Ba2Ca3YAg4Rh2 [No. 6] / ML-r²SCAN / bulk modulus: 39 GPa